# Properties predicted by machine learning for real and hypothetical materials

non-crystalline NbTiGeOx (Nb:Ti:Ge = 75:19:6) was studied in ML-r2SCAN+rVV10 (remark: a learned potential made the glass), where its density equals 4.2 g/cm³.

ML WSSe (Se side down)/Ir(110) was studied in ML-r2SCAN+rVV10, where its unrelaxed work of separation equals 1.5 J/m².